MgHgSbI5Cl8 (R-3m)
functional: ML-r²SCAN+rVV10 shifted to the HSE06 gap
constringence: 7.7

Se20H20N2O8 (P-1)
functional: ML-r²SCAN+rVV10 shifted to the HSE06 gap
constringence: 7.2

CsKHgTe2 (Cmme)
functional: ML-r²SCAN+rVV10 shifted to the HSE06 gap
constringence: 7.1

K7Ba8NaP8O32 (I-4)
functional: ML-r²SCAN+rVV10 shifted to the HSE06 gap
constringence: 67

Ba2AlTe4 (P-1)
functional: ML-r²SCAN+rVV10 shifted to the HSE06 gap
constringence: 7.2

Y2CoCaO6 (C2/m)
functional: ML-r²SCAN+U shifted to the HSE06 gap
constringence: 9.4

C8H9N3S (P21)
functional: ML-r²SCAN+rVV10 shifted to the HSE06 gap
constringence: 16.2

Sr5At8N4O3 (Cmc21)
functional: ML-r²SCAN+rVV10 shifted to the HSE06 gap
constringence: 10.3

Ba(OCN)Cl (Pnma)
functional: ML-r²SCAN shifted to the HSE06 gap + SOC
constringence: 42.0

C3H4N4Na2S7 (C2/c)
functional: ML-r²SCAN+rVV10 shifted to the HSE06 gap
constringence: 12.1

NiAl2SnO6 (P-1)
functional: ML-r²SCAN shifted to the HSE06 gap
constringence: 47.6

NaRbPb2Cl6 (R32)
functional: ML-r²SCAN shifted to the HSE06 gap + SOC
constringence: 11.8

Ge13H17ClO3 (P21)
functional: ML-r²SCAN+rVV10 shifted to the HSE06 gap
constringence: 11.5

Sr5Si2O8(SO4) (Pnma)
functional: ML-r²SCAN shifted to the HSE06 gap
constringence: 67

Y3FeO6 (Cmc21)
functional: ML-r²SCAN+U shifted to the HSE06 gap
constringence: 33.9

Zn2H38C19N9Cl9 (Imm2)
functional: ML-r²SCAN+rVV10 shifted to the HSE06 gap
constringence: 35.7